Estimates from a network trained on simulations for possibly hypothetical materials (not calculations)

crystal & space group & system & functional & remark & result \\
\hline
EuSi2 contact on Si(001), with segregated W & - & - & ML-r2SCAN & - & interface energy 1.3 J/m^2 \\
KHgF3 & Pnma & - & ML-r2SCAN & without LO-TO splitting & maximum zone-center phonon frequency (no LO-TO splitting) 435 cm⁻¹ \\
a-La–W–Ta–O (12.9 at.% La, 10.5 at.% W, 7.4 at.% Ta and 69.2 at.% O) & - & - & ML-r²SCAN+rVV10 & a learned potential made the glass & density 6.6 g/cm3 \\
C12H14N2O5 & P-1 & C vacancy migration, ion charge: 1, path: the easiest & ML-r²SCAN on a learned potential's paths & - & Em 1.0 eV \\
MgTaO(20-3) surface & C2/m & - & ML-r2SCAN & - & surface energy per unit area 1.4 J/m^2 \\
Ba(110)/KBr(001) & - & - & ML-r²SCAN+rVV10 with HSE06 band edges & - & barrier height ΦBn 0.5 eV \\
Al(001)/B2O3(01−11) & - & - & ML-r²SCAN+rVV10 with HSE06 band edges & - & barrier height ΦBn 3.0 eV \\
K5W4RhO16 & P-1 & neutral O vacancy, under oxygen-rich conditions & ML-r2SCAN & - & defect formation energy 4.0 eV \\
C14H17N5O & P-1 & - & ML-r2SCAN & - & total (electronic + ionic) dielectric constant 3.9 \\
Ir & Fm-3m & Co as a dilute alloying solute & ML-r2SCAN & - & solution energy referenced to the solute's elemental chemical potential 0.1 eV \\
Ti7Ga7FeRu2Pt7 & P3m1 & (10-10) surface & ML-r2SCAN & - & electron work function 4.4 eV \\
P63mc AlN(11-20) on I-4 Hg2GeSe4(001) & - & - & ML-r²SCAN+rVV10 with HSE06 band edges & - & valence band discontinuity ΔEv (positive if higher in the film) -0.7 eV \\
La8MgAg2 & Immm & - & ML-r2SCAN & - & estimated Eg 0.0 eV \\
AlF3(01-12) [R-3c]/Ca2Si(001) [Pnma] heterojunction & - & - & ML-r²SCAN+rVV10 with HSE06 band edges & - & valence band discontinuity ΔEv (positive if higher in the film) -7.2 eV \\
CdTiO3 & R3m & - & ML-r2SCAN & - & total (electronic + ionic) dielectric constant 57 \\
a-Hf–Mg–O–N (30.9 at.% Hf, 10.8 at.% Mg, 29.7 at.% O and 28.6 at.% N) & - & - & ML-r²SCAN with HSE06's shift & a learned potential made the glass; this method failed a lab check & estimated optical band gap Eg from the Tauc plot 3.3 eV \\
CsTeSe3 & P21/c & - & ML-r2SCAN & - & r2SCAN high-frequency relative permittivity 8 \\
Ra3IrO6(11-1) surface & P21/c & - & ML-r2SCAN & - & surface energy per unit area 0.7 J/m^2 \\
Al4Bi4Te9S3 & P21 & - & ML-HSE06 & - & estimated Eg 1.5 eV \\
ScAlIn3Fe3 & P-6 & - & ML-PBEsol & - & compression modulus 106 GPa \\
a-Si–Zr–O–N (21.4 at.% Si, 16.1 at.% Zr, 37.5 at.% O and 25 at.% N) & - & - & ML-r²SCAN with HSE06's shift & a learned potential made the glass; this method failed a lab check & estimated optical band gap Eg from the Tauc plot 3.7 eV \\
BaCaGdNbO6 & P222 & - & ML-r2SCAN & - & total (electronic + ionic) dielectric constant 35 \\
Hg2GdCu2RuSe8 & P4/mbm & - & ML-r2SCAN & - & estimated Eg 0.0 eV \\
NbPd3 contact on InP(110) & - & - & ML-r²SCAN with HSE06 band edges & this method failed a lab check & barrier height ΦBn 0.3 eV \\